Estimates for ideal, clean interfaces

ML-estimated r2SCAN+rVV10 run on α-GaF3(01-12) with a trigonal SrSb2O6(10-11) overlayer finished: work of separation (WoS) = 1.1 J/m2
ML-estimated r2SCAN+rVV10 run on F-43m ZnTe(110) on Fd-3m C(110) finished: work of separation (WoS) = 1.5 J/m2
ML-estimated r2SCAN+rVV10 run on orthorhombic Zr3AlN(021) with a CsCl-type YAg(110) overlayer finished: work of separation (WoS) = 2.6 J/m2
ML-estimated r2SCAN+rVV10 run on cubic ZnSe(100) with a monoclinic Ni3Sn4(001) overlayer (remark: this method failed a lab check: work of separation) finished: work of separation (WoS) = 0.8 J/m2
ML-estimated r2SCAN+rVV10 run on tetragonal TiAl(001) with a tetragonal Pt2Si(112) overlayer finished: work of separation (WoS) = 4.6 J/m2
ML-estimated r2SCAN+rVV10 run on MAX-phase Ti2GaN(0001) with a hexagonal NiAs(10-11) overlayer finished: work of separation (WoS) = 4.5 J/m2
ML-estimated r2SCAN+rVV10 run on Re(0001)–B-terminated Mo2B(001) (CuAl2 structure) interface (remark: this method has passed no lab check, and failed one on pairs that react) finished: interfacial cleavage energy = 5.4 J/m2
ML-estimated r2SCAN+rVV10 run on hexagonal WC(11-20) with a body-centered cubic Na(100) overlayer finished: work of separation (WoS) = 1.5 J/m2
ML-estimated r2SCAN+rVV10 run on cubic CoSi2(111) with a CrSi2-type NbGe2(10-11) overlayer finished: work of separation (WoS) = 2.5 J/m2
ML-estimated r2SCAN+rVV10 run on cubic Ge(100) with a cubic Si(110) overlayer finished: work of separation (WoS) = 2 J/m2
ML-estimated r2SCAN+rVV10 run on L12 ThRh3(100) with a γ-Ni(111) overlayer finished: work of separation (WoS) = 4.2 J/m2
ML-estimated r2SCAN+rVV10 run on C49 HfGe2(010) with a tetragonal MoSi2(101) overlayer finished: work of separation (WoS) = 2.8 J/m2
ML-estimated r2SCAN+rVV10 run on Mg(0001)–NiSi(210) (MnP structure) interface (remark: this method has passed no lab check, and failed one on pairs that react) finished: interfacial cleavage energy = 2.2 J/m2
ML-estimated r2SCAN+rVV10 run on cubic BaTe(100) with a cubic ZnS(110) overlayer finished: work of separation (WoS) = 0.4 J/m2
ML-estimated r2SCAN+rVV10 run on Fm-3m Ag(100) on Fm-3m AcH2(111) finished: work of separation (WoS) = 1.6 J/m2
ML-estimated r2SCAN+rVV10 run on hexagonal WS2(0001) with a cubic GaN(111)A overlayer finished: work of separation (WoS) = 0.6 J/m2
ML-estimated r2SCAN+rVV10 run on tetragonal ZnGa2S4(100) with an orthorhombic InPO4(011) overlayer finished: work of separation (WoS) = 1.1 J/m2
ML-estimated r2SCAN+rVV10 run on orthorhombic KO(111) with a hexagonal BaAgSb(11-20) overlayer finished: work of separation (WoS) = 0.6 J/m2
ML-estimated r2SCAN+rVV10 run on rhombohedral AgScO2(01-12) with an orthorhombic ScSi(111) overlayer (remark: this method failed a lab check: work of separation) finished: work of separation (WoS) = 1.6 J/m2
ML-estimated r2SCAN+rVV10 run on Pm-3n V3Sn(100) on C2/c GdNbO4(110) (remark: this method failed a lab check: work of separation) finished: work of separation (WoS) = 1.8 J/m2
ML-estimated r2SCAN+rVV10 run on Fm-3m TbN(100) on R-3c IrF3(10-14) finished: work of separation (WoS) = 3.3 J/m2
ML-estimated r2SCAN+rVV10 run on cubic SiC2N4(100) with a cubic V3Si(100) overlayer (remark: this method failed a lab check: work of separation) finished: work of separation (WoS) = 2.3 J/m2
ML-estimated r2SCAN+rVV10 run on cubic SrO(100) with a cubic BeSe(100) overlayer finished: work of separation (WoS) = 1.7 J/m2
ML-estimated r2SCAN+rVV10 run on Pm-3m TiIr3(111) on R3m MoS2(0001) (remark: this method failed a lab check: work of separation) finished: work of separation (WoS) = 1.9 J/m2
ML-estimated r2SCAN+rVV10 run on monoclinic ScTaO4(010) with an orthorhombic CaTi2O4(001) overlayer (remark: this method failed a lab check: work of separation) finished: work of separation (WoS) = 1.7 J/m2
ML-estimated r2SCAN+rVV10 run on hexagonal YGa2(0001) with a hexagonal Ho(0001) overlayer finished: work of separation (WoS) = 2.9 J/m2
ML-estimated r2SCAN+rVV10 run on B2 NdHg(110) with a tetragonal NbPd3(112) overlayer finished: work of separation (WoS) = 2.8 J/m2
ML-estimated r2SCAN+rVV10 run on Mg(0001) on Al2O3(100) (β-gallia structure) (remark: this method failed a lab check: a work of adhesion's change between two substrates) finished: interfacial cleavage energy = 0.3 J/m2
ML-estimated r2SCAN+rVV10 run on Pm-3m SrHg(110) on I-42d CuAlSe2(101) (remark: this method failed a lab check: work of separation) finished: work of separation (WoS) = 1.2 J/m2
ML-estimated r2SCAN+rVV10 run on I4/mmm Hf3Te2(001) on Pnma Sr3GeO(010) (remark: this method failed a lab check: work of separation) finished: work of separation (WoS) = 0.7 J/m2
ML-estimated r2SCAN+rVV10 run on cubic Mg2Si(110) with an orthorhombic Sr2Nb2O7(010) overlayer finished: work of separation (WoS) = 0.7 J/m2
ML-estimated r2SCAN+rVV10 run on orthorhombic WTe2(001) with a body-centered cubic Na(100) overlayer finished: work of separation (WoS) = 0.7 J/m2